# Learned estimates of DFT results for materials that may not exist

amorphous Si$_{0.68}$Ta$_{0.32}$O$_{2.16}$ was studied in ML-r2SCAN+rVV10 (remark: a learned potential made the glass), where its E$_{form}$ equals -2.97 eV per atom.

amorphous Sb$_{0.53}$S$_{0.47}$ was studied in ML-r2SCAN+rVV10 (remark: a learned potential made the glass), where its E$_{form}$ equals -0.11 eV per atom.